## K1 Mn1 Se3 Y1 (space group Cmcm)
ML-r2SCAN meta-GGA results
optical dielectric constant calculated with r2SCAN: 5.09